crystal & space group & system & theory & remark & result \\
\hline
Ba2Pb(1 1 1) & Fm-3m, No. 225 & - & ML-DFT-r2SCAN & - & ionization potential 2.17 eV \\
V3Ge on β-Ga2O3(001) & - & - & ML-r²SCAN with HSE06 band edges & this method failed a lab check & Schottky barrier Φ_n 0.10 eV \\
Y3Cu4Zn2 & C2/m & neutral Cu vacancy, Cu-rich & ML-DFT-r2SCAN & - & defect formation enthalpy ΔH_f 0.80 eV \\
Sr2YFe2GaO7 & Ima2, No. 46 & strontium diffusion via vacancies, ion charge: 2, path: the easiest & ML-r²SCAN+U on a learned potential's paths & - & E_m 1.21 eV \\
InF3(01-12) deposited on Ti(0001) & - & - & ML-r²SCAN+rVV10 & this method failed a lab check & work of separation per unit area 4.28 J/m2 \\
ZnHfTeO6 & P312, No. 149 & substitutional phosphorus impurity at the oxygen site (PO) & ML-r²SCAN with HSE06 band edges & further charges may be stable & (0/+) level relative to the valence band maximum 2.90 eV \\
interface between crystalline Ti3HfC4 and a-HfSiO4, interfacial oxygen 4.5 nm⁻² & - & - & ML-DFT-r2SCAN & a learned potential made the glass & unrelaxed work of separation 2.38 J/m2 \\
Ho5GeSe5 & C2/m, No. 12 & - & ML-DFT-r2SCAN & - & G 44.9 GPa \\